Estimated by a model fitted to DFT

| formula | space group | case | method | result |
|---|---|---|---|---|
| monoclinic HfO<sub>2</sub> | P2<sub>1</sub>/c | (Se<sub>O</sub>–N<sub>O</sub>) defect complex | estimated HSE06 hybrid DFT | pair binding energy (Fermi level at the host's own trapped hole's level, positive if bound) -3.34 eV |
| 4H-SiC | - | (P<sub>Si</sub>–Mg<sub>C</sub>) defect complex | ML-predicted HSE06 hybrid DFT | pair binding energy (neutral pair from neutral constituents, positive if bound) 3.41 eV |